A machine-learned model estimated all of the following values to approximate the stated functional; they are not calculations or measurements. Some random noise has been added.

Question: For niobium (110) in contact with Ti-terminated pentatitanium trisilicide (0001) across an interface containing an amount of F equivalent to 1.11 ML (remark: this method has passed no lab check, and failed one on pairs that react), what is the work of adhesion (energy per area to part the interface into relaxed surfaces, leaving the impurity where the energy is lower) in ML-estimated r2SCAN+rVV10? Answer: 1.4 J/m².
Method: ML-estimated DFT-r2SCAN; property: bulk-to-interface transfer energy (dopant energy at the best interface site minus that in the semiconductor); structure: Ga occupying one Si site where RhSn2 meets silicon (111) (remark: an idealized interface); value: about -1.0 eV.
Property: pairing energy (neutral pair from neutral constituents, positive if bound); system: the Cr_{Hf}–Fe_{i} complex in o-HfO2 (Pca21, orthorhombic); ML-estimated DFT-HSE06 value: about 6.1 eV.
Going by ML-estimated DFT-HSE06, the E$_{bind}$ (isolated defects minus complex) for neutral defects for a Sn–Te defect pair ($\mathrm{Sn_{Si}}$–$\mathrm{Te_{C}}$) in 4H-SiC (P6$_{3}$mc) should be about 0.3 eV.
Within ML-estimated DFT-HSE06, the total association energy (energy released when the vacancy and all dopants come together, all species neutral) for the dopant-decorated vacancy BeSb2V in diamond cubic Si (Fd-3m) comes to 5.0 eV.
What does ML-estimated r2SCAN+rVV10 give for the relaxed separation work of the gold (001)/tantalum carbide (001) interface after the addition of O impurities at 3.8e14 cm⁻² (remark: this method has passed no lab check, and failed one on pairs that react)? about 0.98 J/m².
Note on a vacancy with two Al on neighbouring lattice sites in Si with interstitial Nb attached: interstitial binding energy (relative to the existing neutral cluster and a distant neutral interstitial, positive if bound) with ML-estimated DFT-HSE06 is 2.42 eV.
Property: capture energy (drop in energy on adding one neutral interstitial to the neutral cluster); system: the complex formed when an extra Ta atom between lattice sites joins the dopant-decorated vacancy S4V in Si-I; ML-estimated DFT-HSE06 value: 1.0 eV.
